The numbers that follow are not calculations or measurements: all are machine-learned estimates of what the specified method would give. Some random noise has been added.

Density functional theory with surrogate HSE06 puts the stepwise interstitial binding energy for the Mo_i defect bound to a dopant-vacancy complex of composition P3V in Ge (Fd-3m) (remark: all defects neutral) at about 3.4 eV.
Evaluating the pair dissociation energy (energy needed to split the neutral pair into isolated neutral defects) for the first-neighbour pair formed by one Na atom in an interstitial position and one B atom in place of a host Ge atom in SiGe, ordered as zinc blende (the real alloy is random) with surrogate HSE06 gives 1.15 eV.
For SiGe with substitutional Sr on the Si site sitting right next to one Pd atom in place of a host Si atom, the binding energy (cost of moving the two defects far apart, all species neutral) at the surrogate HSE06 level of theory is 1.32 eV.
Note that the surrogate HSE06 neutral complex binding energy for a single Al interstitial next to a single Ru atom replacing Ge in SiGe, ordered as zinc blende (the real alloy is random) is 2.2 eV.
Question: For the nearest-neighbour pair of a single Be atom replacing Si and interstitial Zr in SiGe, what is the pairing energy (isolated neutral defects minus neutral pair, positive if bound) in surrogate HSE06? Answer: 2.24 eV.
We consider substitutional Mn on the Ge site and the F_i defect side by side in SiGe, ordered as zinc blende (the real alloy is random) (remark: all defects neutral), for which the surrogate HSE06 defect-defect binding energy is 1.5 eV.
